Task: estimate the ML-r²SCAN with spin–orbit coupling result for Zn2CaCs3Br9 (No. 164).
Answer: conduction spin splitting coefficient α 0.0000 eV Å

Q: What does ML-r²SCAN with spin–orbit coupling give for rubidium hexafluorophosphate (No. 11)?
A: The conduction spin splitting coefficient α is 0.0000 eV Å.

Q: What does ML-r²SCAN with spin–orbit coupling give for KRbSiAg2S4 (No. 2)?
A: The conduction spin splitting coefficient α is 0.0000 eV Å.

Task: estimate the ML-r²SCAN with spin–orbit coupling result for Rb5H21Ir4Pb2 (No. 156).
Answer: conduction spin splitting coefficient α 0.2522 eV Å

Task: estimate the ML-r²SCAN with spin–orbit coupling result for C28H28Br2N4O10Fe (No. 2).
Answer: conduction spin splitting coefficient α 0.0000 eV Å

Q: What does ML-r²SCAN with spin–orbit coupling give for AgTaF6 (P1)?
A: The conduction spin splitting coefficient α is 0.0962 eV Å.

Task: estimate the ML-r²SCAN with spin–orbit coupling result for Li3CsSi4O10 (No. 12).
Answer: conduction spin splitting coefficient α 0.0000 eV Å

Q: What does ML-r²SCAN with spin–orbit coupling give for YScO4 (No. 2)?
A: The conduction spin splitting coefficient α is 0.0000 eV Å.

Q: What does ML-r²SCAN with spin–orbit coupling give for CsNaSr2Sb2 (P4mm)?
A: The conduction spin splitting coefficient α is 0.0936 eV Å.

Q: What does ML-r²SCAN with spin–orbit coupling give for Sr6YAlB6O18 (No. 148)?
A: The conduction spin splitting coefficient α is 0.0000 eV Å.

Task: estimate the ML-r²SCAN with spin–orbit coupling result for Rb2Na2CeO4 (C2/m).
Answer: conduction spin splitting coefficient α 0.0000 eV Å

Q: What does ML-r²SCAN with spin–orbit coupling give for Mn(AsF6)F (P-1)?
A: The conduction spin splitting coefficient α is 0.0000 eV Å.

Q: What does ML-r²SCAN with spin–orbit coupling give for Au2BaSiSe3P (No. 1)?
A: The conduction spin splitting coefficient α is 0.1940 eV Å.

Q: What does ML-r²SCAN with spin–orbit coupling give for C32H32N2O4Cr4 (No. 2)?
A: The conduction spin splitting coefficient α is 0.0000 eV Å.

Task: estimate the ML-r²SCAN with spin–orbit coupling result for CsGe2I5 (No. 140).
Answer: conduction spin splitting coefficient α 0.0000 eV Å

Task: estimate the ML-r²SCAN with spin–orbit coupling result for YLaNa2F8 (No. 47).
Answer: conduction spin splitting coefficient α 0.0000 eV Å